{"compound": "monoclinic V6Os5W14O16", "space_group": "C2/m", "method": "ML-DFT-r2SCAN", "predicted band gap [eV]": 0.00}